# Surrogate-model predictions for materials that may not exist (not simulated directly)

When Au4LaSn4Y6Zn in P21/c is calculated with ML-r2SCAN, the intraband plasma frequency is 1.99 eV.

When an orthorhombic LaRh(010)/tetragonal Ca4As2O(001) Schottky contact is calculated with ML-r2SCAN+rVV10 with HSE06 band edges (remark: this method failed a lab check), the n-type barrier height is 0.37 eV.

We ran ML-HSE06+SOC on Hg0.25Mg0.75S/Hg0.3125Zn0.625Mg0.0625S on GaAs(001) (remark: this method failed a lab check) and found that its conduction-band edge of the second layer above that of the first layer is -0.29 eV.

We ran ML-r2SCAN+rVV10 on CdO24Pu8Sr3 in P-31m and found that its formation energy is -3.04 eV atom⁻¹.

When MnNi12Sb3 in P4/nbm is calculated with ML-r2SCAN, the intraband plasma frequency is 2.60 eV.

We ran ML-r2SCAN+rVV10 with HSE06 band edges on the HfN(100)/1L-α-In2Se3 (octahedral In down) junction (remark: this method failed a lab check) and found that its n-type barrier height is -0.43 eV.

When F4La2S in P42/mnm is calculated with ML-r2SCAN (remark: without LO-TO splitting), the maximum zone-center phonon frequency (no LO-TO splitting) is 420 cm⁻¹.

We ran ML-r2SCAN+rVV10 on the orthorhombic BaAu2P4(001)/monoclinic ScTaO4(010) interface (remark: this method failed a lab check) and found that its W_sep is 0.63 J/m2.

When NiSiO3 (nickel metasilicate) in P21/c is calculated with ML-r2SCAN0, the electronic part of the relative permittivity (ε_el) is 3.07.

We ran ML-r2SCAN on Sb in Ni at 650 K and found that its GB segregation free energy is -0.74 eV.

When K(110) deposited on baddeleyite-structured HfO2(111) is calculated with ML-r2SCAN+rVV10 (remark: this method failed a lab check), the W_sep is 0.42 J/m2.

When Al3AuZn4Zr2 in R-3m is calculated with ML-r2SCAN, the estimated E_gap is 0.00 eV.